Properties predicted by machine learning for real and hypothetical materials (not calculations):

compound & symmetry & theory & result \\
\hline
La5YP6 & C2/m & ML-r2SCAN+rVV10 & rms band velocity at the Fermi level 2.89 ×10⁵ m/s \\
Sr8BiP5 (strontium bismuth phosphide) & I4 & ML-r²SCAN & energy of the lowest-lying plasmon 9.6 eV \\
CuBiS3 (copper bismuth sulfide) & R-3 & ML-r2SCAN with spin–orbit coupling & spin-orbit-induced spin splitting in the valence band 0.00 meV \\
PtCoO2(0001) (R-3m)/InGaSb2(100) (P-4m2) [zincblende (110)] & - & ML-r2SCAN+rVV10 & interface dipole (ID) 1.10 eV \\
LiMgFeO3 (lithium magnesium iron oxide) & Imm2 & ML-r2SCAN+U shifted to the HSE06 gap & optical absorption edge at 10 μm⁻¹ (direct transitions only) 3.97 eV \\
intermetallic Hf3Zn2Al4 & C2/m & ML-r²SCAN & K/μ 1.36 \\
AgBe2GaS4 (silver beryllium gallium sulfide) & I-42m & ML-r²SCAN & maximum longitudinal g coefficient 16 mV m/N \\
intermetallic Sr3Sn4Ta4 & Immm & ML-r²SCAN & C11 116 GPa \\
CaZn2HgSe2S2 & I-42m & ML-r2SCAN+rVV10 shifted to the HSE06 gap & refractive index extrapolated to infinite wavelength 2.40 \\
CaFeSi2As4 & P1 & ML-r2SCAN shifted to the HSE06 gap & predicted blueshift of the absorption onset from the bandgap 0.239 eV \\
Pb5Hf4ZrO15 (lead hafnium zirconium oxide) & R3m & ML-HSE & predicted lowest direct bandgap 3.98 eV \\
Hf2Ti2Ga & C2/m & ML-r²SCAN & interband contribution to ε2 at 0.5 eV 76 \\